Surrogate-model predictions

{"compound": "4H-SiC", "space_group": "P63mc", "system": "interstitial Cu as a nearest neighbour of a single N atom replacing C", "method": "ML-predicted HSE06", "energy gain upon N_C(+1) + Cu_i(+1) → N_C–Cu_i(+2) [eV]": -0.45}
{"compound": "α-Al2O3", "system": "complex of Fe replacing an Al atom and Na at an Al site", "method": "ML-predicted HSE06", "binding energy for all-neutral constituents [eV]": 1.33}